Machine-learning estimates, not calculations

Calculations on a native C interstitial complexed with a Sb substitutional in cubic C (carbon) (Fd3̄m) with ML-estimated HSE06 yield a binding energy of the complex for Sb_C⁺ + Cᵢ⁺ → (Sb_C–Cᵢ)²⁺ (positive = bound) of 0.63 eV.

Calculations on a substitutional Na impurity at the Ca site complexed with a substitutional Al impurity at the Ca site in fluorite calcium fluoride with estimated HSE06 (remark: shallow levels aren't counted) yield a (0/2−) defect level above the top of the valence band of 8.98 eV.